Estimates from a network trained on simulations for materials that may not exist (not calculations)

We ran ML-r²SCAN+rVV10 with HSE06 band edges on Zr(0001) on ZnTiO3(10−14) (ilmenite structure) and found that its Ec − EF at the interface is 0.87 eV.